Q: What does ML-r2SCAN+rVV10 with HSE06 band edges give for an I-42d SiO2 (100)/Fm-3m SrTe (100) stack?
A: The band offset VBM(SiO2) − VBM(SrTe) is -4.0 eV.

Q: What does ML-r2SCAN+rVV10 with HSE06 band edges give for a P6_3/mmc MoSe2 (0001)/P4/nmm BiOI (001) stack?
A: The band offset VBM(MoSe2) − VBM(BiOI) is 1.6 eV.

Q: What does ML-r2SCAN+rVV10 with HSE06 band edges give for Pnma Rb2ZnCl4(011) on P2/c InTaO4(110)?
A: The band offset VBM(Rb2ZnCl4) − VBM(InTaO4) is 0.0 eV.

Task: estimate the ML-r2SCAN+rVV10 with HSE06 band edges result for F-43m InP(100) on Immm K2PtS2(011).
Answer: band offset VBM(InP) − VBM(K2PtS2) 0.5 eV

Q: What does ML-r2SCAN+rVV10 with HSE06 band edges give for a P4/nmm SrTiN2 (001)/P3_221 SiO2 (10-11) stack, fit 2?
A: The band offset VBM(SrTiN2) − VBM(SiO2) is 3.8 eV.

Task: estimate the ML-r2SCAN+rVV10 with HSE06 band edges result for a Pnma GdAlO3 (001)/F-43m GaSb (100) stack, fit 2 (remark: 4f levels left out).
Answer: band offset VBM(GdAlO3) − VBM(GaSb) -4.1 eV

Task: estimate the ML-r2SCAN+rVV10 with HSE06 band edges result for F-43m ZnTe(111)B on F-43m InP(111)A, fit 2.
Answer: band offset VBM(ZnTe) − VBM(InP) 0.2 eV

Task: estimate the ML-r2SCAN+rVV10 with HSE06 band edges result for a Fm-3m RbCl (100)/P4/nmm BaHfN2 (001) stack.
Answer: band offset VBM(RbCl) − VBM(BaHfN2) -4.2 eV

Task: estimate the ML-r2SCAN+rVV10 with HSE06 band edges result for Fm-3m CsF(100) on Pnma SrZrO3(010).
Answer: band offset VBM(CsF) − VBM(SrZrO3) -2.3 eV

Task: estimate the ML-r2SCAN+rVV10 with HSE06 band edges result for Pnma LaFeO3(110) on Fddd BaAu2P4(011).
Answer: band offset VBM(LaFeO3) − VBM(BaAu2P4) -2.1 eV

Task: estimate the ML-r2SCAN+rVV10 with HSE06 band edges result for a Fm-3m NaBr (110)/P-3m1 Ba5Nb4O15 (0001) stack.
Answer: band offset VBM(NaBr) − VBM(Ba5Nb4O15) 0.6 eV

Task: estimate the ML-r2SCAN+rVV10 with HSE06 band edges result for a P-4m2 InGaAs2 (112) [zincblende (110)]/P-4m2 Si3Ge (112) [diamond structure (110)] stack.
Answer: band offset VBM(InGaAs2) − VBM(Si3Ge) -0.1 eV

Task: estimate the ML-r2SCAN+rVV10 with HSE06 band edges result for a P3_121 GeO2 (10-10)/Cmce KO (111) stack.
Answer: band offset VBM(GeO2) − VBM(KO) -3.6 eV

Q: What does ML-r2SCAN+rVV10 with HSE06 band edges give for a P4_2/nmc HfO2 (100)/Pna2_1 BeSiN2 (010) stack?
A: The band offset VBM(HfO2) − VBM(BeSiN2) is -1.5 eV.

Task: estimate the ML-r2SCAN+rVV10 with HSE06 band edges result for R-3m RbHoSe2(10-14) on Pbcn MgTe2O5(001) (remark: 4f levels left out).
Answer: band offset VBM(RbHoSe2) − VBM(MgTe2O5) 0.7 eV

Task: estimate the ML-r2SCAN+rVV10 with HSE06 band edges result for a F-43m GaP (110)/P4_2/mnm SnO2 (100) stack, fit 2.
Answer: band offset VBM(GaP) − VBM(SnO2) 2.7 eV

Q: What does ML-r2SCAN+rVV10 with HSE06 band edges give for a Cmcm CsCuO (100)/R-3 Ba2BiSbO6 (01-12) stack?
A: The band offset VBM(CsCuO) − VBM(Ba2BiSbO6) is 0.5 eV.

Task: estimate the ML-r2SCAN+rVV10 with HSE06 band edges result for a P-6m2 InSe (0001)/P-4m2 Si3Ge (110) [diamond structure (100)] stack.
Answer: band offset VBM(InSe) − VBM(Si3Ge) -0.3 eV

Q: What does ML-r2SCAN+rVV10 with HSE06 band edges give for a Fm-3m Na2Te (110)/P4_2/nmc HfO2 (100) stack?
A: The band offset VBM(Na2Te) − VBM(HfO2) is 2.5 eV.

Q: What does ML-r2SCAN+rVV10 with HSE06 band edges give for a R3m BaTiO3 (11-20)/C2/m Ga2O3 (100) stack?
A: The band offset VBM(BaTiO3) − VBM(Ga2O3) is -0.3 eV.

Task: estimate the ML-r2SCAN+rVV10 with HSE06 band edges result for P-4m2 AlInAs2(112) [zincblende (110)] on Pca21 CoAsS(010).
Answer: band offset VBM(AlInAs2) − VBM(CoAsS) 0.4 eV

Q: What does ML-r2SCAN+rVV10 with HSE06 band edges give for a Pmc2_1 AlGaN2 (100) [wurtzite (11-20)]/P-4m2 Ga2AsP (112) [zincblende (110)] stack, fit 2?
A: The band offset VBM(AlGaN2) − VBM(Ga2AsP) is -1.8 eV.

Q: What does ML-r2SCAN+rVV10 with HSE06 band edges give for a Fm-3m Li2Te (111)/Immm CsS (010) stack, fit 2?
A: The band offset VBM(Li2Te) − VBM(CsS) is -0.1 eV.

Q: What does ML-r2SCAN+rVV10 with HSE06 band edges give for a Cmcm Sr3Sn2O7 (100)/P6_3/mmc WSe2 (0001) stack, fit 2?
A: The band offset VBM(Sr3Sn2O7) − VBM(WSe2) is -0.7 eV.

Task: estimate the ML-r2SCAN+rVV10 with HSE06 band edges result for P-3m1 MgI2(0001) on R-3m B(10-11).
Answer: band offset VBM(MgI2) − VBM(B) -2.3 eV

Task: estimate the ML-r2SCAN+rVV10 with HSE06 band edges result for a F-43m ZnS (110)/P4_2/mnm FeF2 (001) stack.
Answer: band offset VBM(ZnS) − VBM(FeF2) -0.6 eV

Q: What does ML-r2SCAN+rVV10 with HSE06 band edges give for P63mc KSnAs(10-10) on C2/c Ba2ZnO3(001)?
A: The band offset VBM(KSnAs) − VBM(Ba2ZnO3) is 3.3 eV.

Q: What does ML-r2SCAN+rVV10 with HSE06 band edges give for R-3m Th3N4(0001) on I-42d AgGaS2(101)?
A: The band offset VBM(Th3N4) − VBM(AgGaS2) is 0.5 eV.

Task: estimate the ML-r2SCAN+rVV10 with HSE06 band edges result for a Fm-3m NaBr (110)/I4/mmm Dy2O2Te (103) stack (remark: 4f levels left out).
Answer: band offset VBM(NaBr) − VBM(Dy2O2Te) -3.1 eV

Task: estimate the ML-r2SCAN+rVV10 with HSE06 band edges result for a Fm-3m AgCl (100)/F-43m ZnTe (110) stack.
Answer: band offset VBM(AgCl) − VBM(ZnTe) -1.2 eV

Q: What does ML-r2SCAN+rVV10 with HSE06 band edges give for a R-3c Ga2O3 (10-11)/Fd-3m C (100) stack?
A: The band offset VBM(Ga2O3) − VBM(C) is -2.7 eV.

Task: estimate the ML-r2SCAN+rVV10 with HSE06 band edges result for Pm-3m Ca3SnO(100) on I4/mmm Ca4Bi2O(001).
Answer: band offset VBM(Ca3SnO) − VBM(Ca4Bi2O) 1.4 eV